Machine-learning estimates, not calculations

orthorhombic K₂PtS₂ (011) on monoclinic Ca₃WO₆ (001); ML-estimated r²SCAN+rVV10; separation work 0.6 J/m²
Pm-3m ScPt(111) on R-3m NaHoS2(10-14); ML-estimated r²SCAN+rVV10 (remark: this method failed a lab check: work of separation); separation work 1.32 J/m²
cubic YB₁₂ (111) on trigonal Ti₆O (101̄0); ML-estimated r²SCAN+rVV10; separation work 6.79 J/m²
cubic Rh (111) on orthorhombic IrGe (001); ML-estimated r²SCAN+rVV10; separation work 3.65 J/m²
tetragonal PdHg (111) on orthorhombic TaNi₃ (001); ML-estimated r²SCAN+rVV10; separation work 3.34 J/m²
B-terminated rhombohedral MoB2-type MoB₂ (0001)/Rh (111) interface; ML-estimated r²SCAN+rVV10 (remark: this method has passed no lab check, and failed one on pairs that react); ideal work of separation (W_sep) 4.8 J/m²
monoclinic TaTe₂ (201̄) on cubic RbCaF₃ (110); ML-estimated r²SCAN+rVV10 (remark: this method failed a lab check: work of separation); separation work 0.27 J/m²
rhombohedral SrSn₂As₂ (0001) on hexagonal ZnS (0001)A [4H polytype]; ML-estimated r²SCAN+rVV10 (remark: this method failed a lab check: work of separation); separation work 0.66 J/m²
cubic Cu (110) on cubic ScB₁₂ (100); ML-estimated r²SCAN+rVV10; separation work 3.28 J/m²
cubic Co₂FeAl (100) on cubic Ba₃SnO (100); ML-estimated r²SCAN+rVV10; separation work 2.37 J/m²
tetragonal Ba₂ZrO₄ (001) on hexagonal InN (112̄0); ML-estimated r²SCAN+rVV10; separation work 1.72 J/m²
cubic PdCu₃ (111) on hexagonal Zr (0001); ML-estimated r²SCAN+rVV10; separation work 4.04 J/m²
hexagonal Tc (101̄0) on rhombohedral RbLuSe₂ (0001); ML-estimated r²SCAN+rVV10 (remark: this method failed a lab check: work of separation); separation work 0.41 J/m²
cubic LaPt₂ (111) on cubic PdSb₂ (100); ML-estimated r²SCAN+rVV10; separation work 2.21 J/m²
Pm-3m NbIr3(100) on P63/mmc V2AlC(0001); ML-estimated r²SCAN+rVV10; separation work 6.22 J/m²
P-3m1 Sb2Te(0001) on I4/m Zr5Te4(100); ML-estimated r²SCAN+rVV10; separation work 0.41 J/m²
Pm-3m Cu3Au(111) on F-43m BN(111)B; ML-estimated r²SCAN+rVV10 (remark: this method failed a lab check: work of separation); separation work 1.84 J/m²
orthorhombic Ga (001) on orthorhombic CuSe₂ (010); ML-estimated r²SCAN+rVV10; separation work 0.98 J/m²
tetragonal YSi₂ (001) on hexagonal Co (101̄0); ML-estimated r²SCAN+rVV10; separation work 3.67 J/m²
cubic Co (110) on tetragonal Y₂BiO₂ (101); ML-estimated r²SCAN+rVV10; separation work 1.65 J/m²
cubic NbRuSb (100) on orthorhombic SiSe₂ (010); ML-estimated r²SCAN+rVV10; separation work 1.6 J/m²
orthorhombic BaZnF₄ (010) on cubic Na₂Se (111); ML-estimated r²SCAN+rVV10; separation work 0.47 J/m²
P-3m1 Ge2As2Te5(0001) on F-43m ZnSe(111)B; ML-estimated r²SCAN+rVV10; separation work 0.4 J/m²
cubic YH₂ (110) on hexagonal CrSi₂ (101̄0); ML-estimated r²SCAN+rVV10 (remark: this method failed a lab check: work of separation); separation work 2.48 J/m²
hexagonal WC (101̄0) on cubic BP (100); ML-estimated r²SCAN+rVV10 (remark: this method failed a lab check: work of separation); separation work 3.63 J/m²
P-6m2 MoP(10-10) on I41/amd Zr9S2(001); ML-estimated r²SCAN+rVV10; separation work 3.96 J/m²
orthorhombic CrB (010) on orthorhombic BiInO₃ (110); ML-estimated r²SCAN+rVV10 (remark: this method failed a lab check: work of separation); separation work 1.76 J/m²
hexagonal Mg (0001) on trigonal ZrSe₂ (0001); ML-estimated r²SCAN+rVV10 (remark: this method failed a lab check: work of separation); separation work 0.69 J/m²
cubic K₂S (111) on orthorhombic Ge₂ON₂ (010); ML-estimated r²SCAN+rVV10; separation work 1.14 J/m²
cubic Pt (100) on rhombohedral BaNiF₆ (112̄0); ML-estimated r²SCAN+rVV10 (remark: this method failed a lab check: work of separation); separation work 1.02 J/m²
cubic TbAs (100) on cubic Ta (111); ML-estimated r²SCAN+rVV10; separation work 2.51 J/m²
TaN (001) (rock salt type)/Pd (111) interface; ML-estimated r²SCAN+rVV10 (remark: this method has passed no lab check, and failed one on pairs that react); ideal work of separation (W_sep) 3.83 J/m²